# Machine-learning estimates for materials that may not exist

ML-r2SCAN and r2SCAN+rVV10 gives SrSbCuSe3 (P21/m) a high-frequency relative permittivity of 10.0. ML-DFT (r2SCAN) predicts that a CuHf/a-Al2O3 gate stack, with 2 interfacial O atoms per nm² (remark: a learned potential made the glass) has a W_sep (unrelaxed) of 3.11 J m-2. an ML model of the study of a defect (r2SCAN, against HSE06's band edges) predicts that interstitial Li in Ca6HfO8 (Fm-3m) (remark: further charges may be stable) has an E_f(defect) at EF = (EV + EC)/2 for the most favorable chemical potentials of -1.19 eV. ML-r2SCAN+rVV10 predicts that Cs2Be6S7 (Pm) has an estimated band gap Eg of 3.38 eV. ML-hybrid DFT (HSE06) gives Sr on Ca's site in CaSiN2 (Pbca) (remark: further charges may be stable) an ε(−/0) − Ev of 4.34 eV. ML-r2SCAN+rVV10 gives the (111) surface of K2MgSiS4 (Fddd) (from the bulk band edges) an ionization energy of 4.86 eV. ML-r2SCAN+rVV10 with HSE06 band edges predicts that the Rb_Pd defect in PdRb2Se16 (P-4b2) (in the growth that favours it most) (remark: further charges may be stable) has a defect formation enthalpy with the Fermi energy at midgap of 1.82 eV. ML-r2SCAN+rVV10 gives the interface between RuAl(110) and Pt2Si(112) (ThH2 type) (remark: this method failed a lab check) a work of separation of 3.75 J m-2. ML-r2SCAN+rVV10 gives Ni8B12O25 (P-43m) an E_form of -2.05 eV atom⁻¹. ML-r2SCAN+rVV10 with HSE06 band edges gives the interface between Pd(001) and Li2O(110) (antifluorite type) a Schottky barrier to the conduction band of 4.05 eV. ML-r2SCAN+U gives YInO4 (001) (Cmcm) a γ_surf of 0.91 J m-2. ML-DFT (r2SCAN) gives WZr2N4 (Fd-3m) a resistivity ρ at 300 K of 83 μΩ-cm.